Surrogate-model predictions for real and hypothetical materials:

Within ML-r2SCAN, Rb3TaPo2S2 in Fmm2 is found to have a K$_{0}$ of 13.5 GPa.